Surrogate-model predictions

Calculations on Cmcm TaB(001) on P63/mmc Tc(10-10) with estimated r2SCAN+rVV10 yield a work of separation of 6.06 J/m².
Calculations on LaTe(100) grown on LaCd(111) with estimated r2SCAN+rVV10 yield a work of separation of 1.21 J/m².
Calculations on LaPt2(111) grown on SnWO4(010) with estimated r2SCAN+rVV10 (remark: this method failed a lab check: work of separation) yield a work of separation of 3.15 J/m².
Calculations on Si2N2O(110) grown on AlN(10-10) with estimated r2SCAN+rVV10 yield a work of separation of 1.97 J/m².